Machine-learning estimates for real and hypothetical materials.

1. AsS2I (Pnma), at 300 K: ML-r²SCAN+rVV10 isotopically pure lattice thermal conductivity 0.86 W/(m K)
2. Ti2GaFeO7 (No. 5), for T = 300 K: ML-r²SCAN+U isotopically pure lattice thermal conductivity 4.4 W/(m K)
3. MoSi2O7 (No. 13), for T = 300 K: ML-r²SCAN+U isotopically pure lattice thermal conductivity 3.4 W/(m K)
4. PbCoRuO6 (No. 149), for T = 300 K: ML-r²SCAN+U isotopically pure lattice thermal conductivity 9.3 W/(m K)
5. ZnCd2B4PtS4 (Pmc21), at 300 K: ML-r2SCAN meta-GGA isotopically pure lattice thermal conductivity 5.7 W/(m K)
6. Cd3TeSe2 (No. 43), for T = 300 K: ML-r²SCAN+rVV10 isotopically pure lattice thermal conductivity 2.57 W/(m K)
7. Ca4AgSb3O12 (Im-3m), at 300 K: ML-r2SCAN meta-GGA isotopically pure lattice thermal conductivity 2.12 W/(m K)
8. Fe6ScCr(BO3)6 (No. 148), for T = 300 K: ML-r²SCAN+U isotopically pure lattice thermal conductivity 7.2 W/(m K)
9. Mg2Ge3PbS6 (No. 15): ML-r²SCAN+rVV10 mean lattice thermal conductivity with one isotope of each element at 300 K by the Boltzmann equation in r2SCAN 1.42 W/(m K)
10. KBa3Ga8Se16 (No. 8), for T = 300 K: ML-r2SCAN meta-GGA isotopically pure lattice thermal conductivity 0.55 W/(m K)
11. Ca3In2Ge4O14 (No. 150), temperature: 300: ML-r2SCAN meta-GGA mean lattice thermal conductivity with one isotope of each element at 300 K by the Boltzmann equation in r2SCAN 1.01 W/(m K)
12. Si3N4 (No. 176), temperature: 300: ML-r²SCAN+rVV10 mean lattice thermal conductivity with one isotope of each element at 300 K by the Boltzmann equation in r2SCAN 205 W/(m K)
13. LiMoO2(AsO4) (No. 14), for T = 300 K: ML-r2SCAN meta-GGA isotopically pure lattice thermal conductivity 1.85 W/(m K)
14. CaPdIrO6 (No. 163), for T = 300 K: ML-r2SCAN meta-GGA isotopically pure lattice thermal conductivity 10.4 W/(m K)
15. BaSr7Te8Se16 (No. 154), for T = 300 K: ML-r²SCAN+rVV10 isotopically pure lattice thermal conductivity 0.56 W/(m K)
16. Sc2Rh4O9 (No. 165), temperature: 300: ML-r2SCAN meta-GGA mean lattice thermal conductivity with one isotope of each element at 300 K by the Boltzmann equation in r2SCAN 21.5 W/(m K)